Estimated by a model fitted to DFT

Task: estimate the ML-HSE06 result for a C_Hf substitution next to Ca at a Hf site in monoclinic HfO2.
Answer: binding energy (positive if they attract) (C_Hf(0) + Ca_Hf(-2) → C_Hf–Ca_Hf(-2)) 0.84 eV